Surrogate-model predictions

cubic Y2O3 [Ia-3], Ni on Y's site next to a vacancy of Y by estimated HSE06 -> binding energy (positive if they attract) (Ni_Y(0) + v_Y(0) → Ni_Y–v_Y(0)) 1.1 eV
ZB AsGa, defect pair of interstitial chromium and interstitial hydrogen (Cr_i–H_i) by estimated HSE06 -> binding energy (positive if they attract) (Cr_i(+1) + H_i(-1) → Cr_i–H_i(0)) 1.18 eV
4H-CSi [P63mc], defect pair of a tellurium-for-silicon substitution and interstitial fluorine (Te_Si–F_i) by estimated HSE06 -> binding energy (positive if they attract) (Te_Si(+2) + F_i(-1) → Te_Si–F_i(+1)) 1.21 eV
wurtzite OZn, defect pair of an aluminum-for-zinc substitution and interstitial lithium (Al_Zn–Li_i) by ML-predicted HSE06 -> binding energy (positive if they attract) (Fermi level at mid-gap) -0.59 eV
zircon (O4SiZr), defect pair of a lanthanum-for-zirconium substitution and interstitial iron (La_Zr–Fe_i) by ML-estimated HSE06 -> binding energy (positive if they attract) (La_Zr(-1) + Fe_i(+2) → La_Zr–Fe_i(+1)) 1.04 eV
monoclinic HfO2, defect pair of an arsenic-for-hafnium substitution and a fluorine-for-oxygen substitution (As_Hf–F_O) by ML-estimated HSE06 -> binding energy (positive if they attract) (Fermi level at mid-gap) 0.02 eV
CuAu-I ordered InGaAs2 [P-4m2], Ba on In's site next to Mn on Ga's site, an ordered alloy by surrogate HSE06 -> binding energy (positive if they attract) (Ba_In(-1) + Mn_Ga(0) → Ba_In–Mn_Ga(-1)) 0.08 eV
β-Ga2O3 [C2/m], defect pair of a zinc-for-gallium substitution and interstitial nickel (Zn_Ga–Ni_i) by ML-predicted HSE06 -> binding energy (positive if they attract) (between neutral defects) 3.13 eV
2H-Se2W, defect pair of an indium-for-tungsten substitution and a missing selenium atom (In_W–V_Se) by ML-HSE06 -> binding energy (positive if they attract) (Fermi level at mid-gap) 0.59 eV
zinc-blende CdTe [F-43m], interstitial F next to interstitial Fe by estimated HSE06 -> binding energy (positive if they attract) (Fermi level at mid-gap) 0.52 eV
α-Al2O3 [R-3c], Fe on Al's site next to Y on Al's site by surrogate HSE06 -> binding energy (positive if they attract) (Fe_Al(+1) + Y_Al(0) → Fe_Al–Y_Al(+1)) 0.34 eV
alpha-quartz O2Si [P3221], defect pair of a nitrogen-for-oxygen substitution and a native oxygen interstitial (N_O–O_i) by estimated HSE06 -> binding energy (positive if they attract) (Fermi level at mid-gap) 1.98 eV
monoclinic O2Zr, defect pair of a magnesium-for-zirconium substitution and a tungsten-for-zirconium substitution (Mg_Zr–W_Zr) by ML-estimated HSE06 -> binding energy (positive if they attract) (Mg_Zr(-2) + W_Zr(+2) → Mg_Zr–W_Zr(0)) 1.09 eV
cubic SeZn, defect pair of an aluminum-for-zinc substitution and an iron-for-zinc substitution (Al_Zn–Fe_Zn) by ML-predicted HSE06 -> binding energy (positive if they attract) (Al_Zn(+1) + Fe_Zn(0) → Al_Zn–Fe_Zn(+1)) 0.12 eV
2H-WS2 [P63/mmc], La on W's site next to a vacancy of S by ML-predicted HSE06 -> binding energy (positive if they attract) (between neutral defects) 1.25 eV
diamond cubic Si [Fd-3m], defect pair of copper at a substitutional site and palladium at a substitutional site (Cu_Si–Pd_Si) by estimated HSE06 -> binding energy (positive if they attract) (Cu_Si(0) + Pd_Si(+1) → Cu_Si–Pd_Si(+1)) 1.62 eV
wurtzite AlN, defect pair of a manganese-for-aluminum substitution and interstitial carbon (Mn_Al–C_i) by ML-estimated HSE06 -> binding energy (positive if they attract) (Mn_Al(0) + C_i(+2) → Mn_Al–C_i(+2)) 1.02 eV
zinc-blende BN, defect pair of a carbon-for-nitrogen substitution and an indium-for-boron substitution (C_N–In_B) by ML-HSE06 -> binding energy (positive if they attract) (C_N(+1) + In_B(+1) → C_N–In_B(+2)) 1.14 eV
MgO [Fm-3m], Nb on Mg's site next to a vacancy of O by ML-predicted HSE06 -> binding energy (positive if they attract) (Nb_Mg(+2) + v_O(+1) → Nb_Mg–v_O(+3)) -0.53 eV
cubic CeO2, defect pair of interstitial beryllium and interstitial chlorine (Be_i–Cl_i) by estimated HSE06 -> binding energy (positive if they attract) (Be_i(+2) + Cl_i(+3) → Be_i–Cl_i(+5)) -0.32 eV
HfO4Zr [Pc], defect pair of a fluorine-for-oxygen substitution and a silicon-for-hafnium substitution (F_O–Si_Hf), an ordered alloy by ML-HSE06 -> binding energy (positive if they attract) (F_O(+1) + Si_Hf(-2) → F_O–Si_Hf(-1)) 0.69 eV
wurtzite GaN [P63mc], defect pair of a manganese-for-gallium substitution and a zinc-for-gallium substitution (Mn_Ga–Zn_Ga) by ML-predicted HSE06 -> binding energy (positive if they attract) (Mn_Ga(0) + Zn_Ga(-1) → Mn_Ga–Zn_Ga(-1)) 0.2 eV
rutile O2Sn [P42/mnm], defect pair of a magnesium-for-tin substitution and a tantalum-for-tin substitution (Mg_Sn–Ta_Sn) by ML-estimated HSE06 -> binding energy (positive if they attract) (between neutral defects) 2.85 eV
bixbyite In2O3, defect pair of a chlorine-for-oxygen substitution and interstitial fluorine (Cl_O–F_i) by ML-HSE06 -> binding energy (positive if they attract) (Fermi level at the conduction band's bottom) 0.69 eV